Crystal, Space group, Case, Theory, Remark, Result
orthorhombic Rb2Bi(IO3)5, Aem2, -, ML-DFT-r2SCAN, -, m_h* 3.5 mₑ
"InP/AlGaSb (Al content 12.5%), pseudomorphic on InP(001)", -, -, ML-HSE06 + SOC, this method failed a lab check, ΔE_c (Al0.125Ga0.875Sb relative to InP) 0.56 eV
(0 0 1) tetragonal BaHBr surface, P4/nmm, from the bulk band edges, ML-r²SCAN+rVV10, -, IP 6.16 eV
tetragonal Sr2ZrSnO6, P4/nbm, -, ML-r²SCAN+U and HSE06, -, static ε_r 24.1
(0 0 1) tetragonal Ta5W3 surface, P4/mmm, -, ML-DFT-r2SCAN, -, surface energy 3.01 J/m2
(1 1 0) orthorhombic MgZn3Te4 surface, Pmn21, -, ML-DFT-r2SCAN, -, surface energy 0.28 J/m2
film of Er0.7Zn0.3O1.35 on GaN, -, -, ML-r²SCAN with hybrid band edges, a learned potential made the glass; this method failed a lab check; 4f levels left out, electron barrier height 0.77 eV
hexagonal MnPt, P-6m2, -, ML-DFT-r2SCAN, without LO-TO splitting, top zone-centre optical mode 217 cm^-1
PdCoO2 on AlGaN2(000-1), -, -, ML-DFT-r2SCAN, -, interfacial energy -2.65 J/m2
tetragonal Y2TiGaAs, P4/mmm, -, ML-DFT-r2SCAN, -, ħω_p 2.11 eV
tetragonal Mg2BeSe2S, P-4m2, -, "ML-r²SCAN+rVV10, without spin-orbit coupling, averaged at 300 K, over all directions", -, avg. m_h* 1.03 mₑ
MgCd4S5, I-4, Gd on Cd's site, ML-DD-RSH-CAM, further charges may be stable; 4f levels left out, (+1/0) CTL above the VBM 3.19 eV
I4/mmm CaO2(001) on I41/amd ScVO4(110), -, -, ML-r²SCAN+rVV10 with HSE06 band edges, -, ΔE_v (CaO2 relative to ScVO4) 2.06 eV
Pt2Te3(0001) (R-3m)/InGaSb2(100) (P-4m2) [zincblende (110)], -, -, ML-r²SCAN+rVV10, this method failed a lab check, interface separation energy 0.32 J/m2
(1 0 2) tetragonal In2GaTlP4 surface, I-42m, -, ML-DFT-r2SCAN, -, surface energy 0.67 J/m2
1L h-BN in contact with ZrSiTe, -, -, ML-r²SCAN+rVV10, -, rigid work of separation 0.25 J/m2
Fe(110)–ZnO(11−20) interface, -, -, ML-r²SCAN+rVV10 with HSE06 band edges, -, E_c − E_F at the interface -0.10 eV
tetragonal CsLi2As, I41/amd, -, ML-DFT-r2SCAN, -, conduction-band effective mass 0.254 mₑ
"In0.0625Al0.8125Ga0.125N/InAlN (In content 12.5%), pseudomorphic on Al0.0625Ga0.9375N(0001)", -, -, ML-HSE06 + SOC, this method failed a lab check, ΔE_c (In0.125Al0.875N relative to In0.0625Al0.8125Ga0.125N) -0.17 eV
glassy Si0.56Ba0.18B0.14Al0.12O1.38N0.21, -, -, ML-DFT-r2SCAN, a learned potential made the glass, static relative permittivity ε_r 7.00
"Si/SiGe (Ge content 84.375%), pseudomorphic on Ge(001)", -, -, ML-HSE06 + SOC, this method failed a lab check, ΔE_c (Si0.15625Ge0.84375 relative to Si) 0.78 eV
(1 0 0) cubic KBiTe2 surface, Fd-3m, -, ML-r²SCAN+rVV10, -, IP 4.82 eV
"NdMg2(100) (Fd-3m)/Bi2GeO5(110) (Cmc21), lattice match 2", -, -, ML-r²SCAN+rVV10, this method failed a lab check, interface separation energy 3.23 J/m2
orthorhombic SrBi2SiO6, Cmc21, "nitrogen on the oxygen site, Δμ at the growth limit of lowest defect ΔH_f", ML-r²SCAN with HSE06 band edges, further charges may be stable, defect formation energy with E_F halfway between the VBM and CBM 2.98 eV